Estimates, from a fitted model

ML-estimated volume modulus [GPa]:
Ca2TiO4 = 140
RbNdP2O7 = 48
CaY = 28
Sr3Ge5 = 49
K2VSiO5 = 62
Nb2SnB = 170
Mo0.8Nb0.2 (Im-3m, no. 229) = 240
InClO = 37